Estimates for ideal, clean interfaces

Na(110) in contact with Sn-terminated CaSnO3(010) (orthorhombic perovskite structure) was studied in ML-predicted r2SCAN+rVV10 (remark: this method failed a lab check: a work of adhesion's change between two substrates), where its ideal work of separation equals 1.79 J/m2.
Within ML-predicted r2SCAN+rVV10, P4/mbm Hf3Si2(100) on Pm-3m NdZn(110) is found to have an ideal work of separation of 2.74 J/m2.
Within ML-predicted r2SCAN+rVV10, the Pm-3m ZrIr3(110)/Cmmm Ta5B6(010) interface is found to have an ideal work of separation of 5.96 J/m2.
Within ML-predicted r2SCAN+rVV10, Ama2 Sr2SnS4(100) on Fd-3m Bi2Sn2O7(110) is found to have an ideal work of separation of 0.67 J/m2.
Within ML-predicted r2SCAN+rVV10, the C2/m NbSb2(20-1)/Pnma GdAlO3(001) interface (remark: this method failed a lab check: work of separation) is found to have an ideal work of separation of 0.46 J/m2.
the P-31m Ta2N(0001)/Pnma SnS(100) interface was studied in ML-predicted r2SCAN+rVV10 (remark: this method failed a lab check: work of separation), where its ideal work of separation equals 2.39 J/m2.
Within ML-predicted r2SCAN+rVV10, Immm V3B4(112) on Pm-3m MgPd(100) is found to have an ideal work of separation of 3.27 J/m2.
the F-43m InAs(111)A/P-3m1 CaZn2As2(0001) interface was studied in ML-predicted r2SCAN+rVV10, where its ideal work of separation equals 0.7 J/m2.
Within ML-predicted r2SCAN+rVV10, the Fd-3m LiGa(111)/I4/mmm OsAl2(001) interface (remark: this method failed a lab check: work of separation) is found to have an ideal work of separation of 1.53 J/m2.
the Pnma PtSi(011)/P63/mmc Pt2Si3(0001) interface was studied in ML-predicted r2SCAN+rVV10, where its ideal work of separation equals 2.38 J/m2.
Within ML-predicted r2SCAN+rVV10, the Fm-3m Pb(100)/Pm-3m Pd3Sn(110) interface is found to have an ideal work of separation of 2.4 J/m2.
Within ML-predicted r2SCAN+rVV10, the I41/amd YSi2(103)/I4/mmm Sr2TiO4(001) interface (remark: this method failed a lab check: work of separation) is found to have an ideal work of separation of 0.88 J/m2.